Estimates, from a fitted model

For each compound: ML-estimated average volume per atom [Å³]; ML-estimated Debye temperature θ_D [kelvins]; ML-estimated modulus of rigidity [GPa]; ML-estimated formation enthalpy [eV/atom]
Ca2As2O7: 13.39 460 44.1 -2.37
Ca2ScRuO6: 11.89 550 79 -2.78
Rb2TlAuI6: 42.2 98 5.6 -0.83
CaEr2MgO5: 12.58 470 80 -3.61
K2PtI4: 41.5 110 5.9 -1.06
Sb2TeS3NF11: 17.98 170 7.3 -1.62
HfNb3Te4: 23.5 230 37.9 -0.62
Cs5Bi2As5O18: 18.95 230 18.0 -1.71
AgCdP3O9: 13.24 380 30.2 -2.10
Rb2TaAgSe4: 32.6 130 6.8 -1.01
KBe2B2PbO6F: 11.94 400 36.3 -2.61
SrH5BN2O: 9.76 390 19.6 -0.99
KNb4TeSe2O13: 15.45 330 34.7 -2.19
CsBi2Ag3Te5: 32.2 130 13.1 -0.34
MnCdSe2: 26.5 190 14.3 -0.76
TaAl2Fe3Si6: 13.00 590 114 -0.40
Ge2H6Ga3Br4: 20.6 170 7.3 -0.41
CuP4: 17.88 460 49.0 -0.15
P21/c Cs2MoCrI2O12: 17.43 200 12.9 -1.37
In2H16C6O5N2: 9.78 280 8.9 -0.47
CaZnAsHSe5: 23.6 200 14.4 -0.65
ZrCd3Se2I6: 34.3 130 10.0 -0.87
ZnPd3Cl14: 25.7 160 6.7 -0.59
Cs2RbCrF6: 19.33 240 17.3 -3.10
KB6N4Cl6O8 (P2_1/c, No. 14): 16.99 250 8.3 -1.30
VNi2OF6: 11.20 430 43.5 -2.50
Ba2BiSe5: 30.5 180 19.6 -1.29
KGa2Bi3S8: 25.4 210 17.2 -0.67
AgTi2O4: 11.87 410 46.3 -2.67
Nb4Te9Br4O: 28.6 160 15.4 -0.69
H4C2SeSO0.98N0.02: 12.80 220 5.6 -0.19
Mg2InAu2: 19.45 210 28.4 -0.45